Surrogate-model predictions

Q: What does ML-predicted r²SCAN+rVV10 give for CaSe(100) [Fm$\bar{3}$m] covered by FeRh(110) [Pm$\bar{3}$m] (remark: this method failed a lab check: work of separation)?
A: The interfacial work of separation is 1.41 J/m2.

Q: What does ML-predicted r²SCAN+rVV10 give for Hf$_5$Ge$_3$(10$\bar{1}$1) [P6$_3$/mcm] covered by WSi$_2$(110) [I4/mmm]?
A: The interfacial work of separation is 3.46 J/m2.